About these data: all values are estimated by a machine-learned model of the named method and are neither calculated nor measured. Some random noise has been added.

Property: binding energy (positive if they attract) (between neutral defects); system: Ta on Si's site next to interstitial Cr in Si2N2O (Cmc21); ML-predicted HSE06 value: about 1.8 eV.
For reference, the ML-predicted HSE06 binding energy (positive if they attract) (between neutral defects) for a pair made of a cobalt-on-silicon substitution and a chromium-on-silicon substitution in 4H-silicon carbide (#186) is 0.94 eV.
Within ML-predicted HSE06, the E_bind for neutral defects (energy cost of separating the pair) for As on O's site next to S on O's site in tetragonal SrTiO3 (I4/mcm) comes to about 1.1 eV.
If you need the E_b for neutral defects (> 0 is attractive) for Ga on Al's site next to interstitial O in theta-Al2O3 (C2/m), ML-predicted HSE06 gives 0.32 eV.
Method: ML-predicted HSE06; property: association energy for neutral pair from neutral constituents (energy cost of separating the pair); structure: Sb_As-B_i in zinc-blende boron monoarsenide; value: 0.0 eV.
Estimated neutral-pair binding energy (positive when the pair is more stable than its separate neutral parts) for W occupying one Te site directly beside the Hf-on-Te substitution in 1L-MoTe2 (ML-predicted HSE06): about 1.2 eV.
The ML-predicted HSE06 result for the E_bind (energy cost of separating the pair) for neutral pair from neutral constituents of a vacancy–barium defect pair (V(O)–Ba(Mg)) in rock salt magnesium monoxide is 1.2 eV.
Density functional theory with ML-predicted HSE06 puts the neutral-pair binding energy for a single H atom replacing Mo next to a single vanadium adatom in 1L-MoTe2 at about 3.86 eV.
In the ML-predicted HSE06 description of an arsenic atom occupying an oxygen lattice site paired with zirconium at an interstitial site in cubic yttrium oxide (Ia-3, No. 206), the binding energy (positive if they attract) (between neutral defects) is 4.37 eV.
For the association energy (positive = bound) for neutral defects of the F$_{i}$-As$_{O}$ associate in α-SnO (P4/nmm), ML-predicted HSE06 yields 0.4 eV.
